Surrogate-model predictions

hexagonal C(0001)/Ru7B3(0001) interface by ML-predicted r²SCAN+rVV10 => ideal work of separation (W_sep) 1.2 J m-2
Cu2ZnGeTe4(100)/PdSe2(001) interface by ML-predicted r²SCAN+rVV10 => ideal work of separation (W_sep) 0.3 J m-2
ScSb(100)/ScAl3(111) interface by ML-predicted r²SCAN+rVV10 => ideal work of separation (W_sep) 1.5 J m-2
TaC(100)/Mg(0001) interface by ML-predicted r²SCAN+rVV10 => ideal work of separation (W_sep) 1.4 J m-2
RuO2(100)/LaMg2(110) interface by ML-predicted r²SCAN+rVV10 => ideal work of separation (W_sep) 4.9 J m-2
Cu3Au(100)/Y2C3(100) interface by ML-predicted r²SCAN+rVV10 => ideal work of separation (W_sep) 2.2 J m-2
Pt(001) deposited on MgO(001) by ML-predicted r²SCAN+rVV10 (remark: this method failed a lab check: a work of adhesion's change between two substrates) => separation work 1.1 J m-2
R-3m NaScO2(10-14) on F-43m ScPtSb(100) by ML-predicted r²SCAN+rVV10 => ideal work of separation (W_sep) 0.7 J m-2
Ce(001) deposited on SnO2-terminated BaSnO3(001) by ML-predicted r²SCAN+rVV10 (remark: this method failed a lab check: a work of adhesion's change between two substrates) => separation work 3 J m-2
V6C5(0001)/SiO2(101) [P4_12_12] interface by ML-predicted r²SCAN+rVV10 (remark: this method failed a lab check: work of separation) => ideal work of separation (W_sep) 2.9 J m-2
Ta2N(11-2-1)/Ni3Se2(01-12) interface by ML-predicted r²SCAN+rVV10 => ideal work of separation (W_sep) 2.5 J m-2
I4/mmm BaO2(110) on P63/mmc Na3As(0001) by ML-predicted r²SCAN+rVV10 => ideal work of separation (W_sep) 0.6 J m-2
TaP(103)/VB(010) interface by ML-predicted r²SCAN+rVV10 => ideal work of separation (W_sep) 3.9 J m-2
Fm-3m HoTe(100) on R-3m KLaTe2(01-12) by ML-predicted r²SCAN+rVV10 (remark: this method failed a lab check: work of separation) => ideal work of separation (W_sep) 0.5 J m-2
Lu(10-10)/ZrTe(10-10) interface by ML-predicted r²SCAN+rVV10 => ideal work of separation (W_sep) 2 J m-2
Bi(0001) deposited on Mo-terminated Mo3Si(110) by ML-predicted r²SCAN+rVV10 (remark: this method has passed no lab check, and failed one on pairs that react) => separation work 2.6 J m-2
Zr9S2(001)/CoSi(100) interface by ML-predicted r²SCAN+rVV10 => ideal work of separation (W_sep) 3.9 J m-2
Pd4S(100)/MgIn2S4(100) interface by ML-predicted r²SCAN+rVV10 (remark: this method failed a lab check: work of separation) => ideal work of separation (W_sep) 1.9 J m-2
PdSb2(110)/WSi2(001) interface by ML-predicted r²SCAN+rVV10 => ideal work of separation (W_sep) 2.2 J m-2
Au(001) deposited on LiGaO2(010) by ML-predicted r²SCAN+rVV10 (remark: this method failed a lab check: a work of adhesion's change between two substrates) => separation work 1 J m-2
Mg2Si(111)/rhombohedral Ga2O3(0001) interface by ML-predicted r²SCAN+rVV10 => ideal work of separation (W_sep) 1.8 J m-2
CuZn(110) on ReB2(10−10) (rhenium diboride structure) by ML-predicted r²SCAN+rVV10 (remark: this method has passed no lab check, and failed one on pairs that react) => separation work 3.8 J m-2
CoPt(100)/GdAlO3(001) interface by ML-predicted r²SCAN+rVV10 (remark: this method failed a lab check: work of separation) => ideal work of separation (W_sep) 2.2 J m-2
Hf3Te2(001)/CuSbS2(001) interface by ML-predicted r²SCAN+rVV10 (remark: this method failed a lab check: work of separation) => ideal work of separation (W_sep) 0.4 J m-2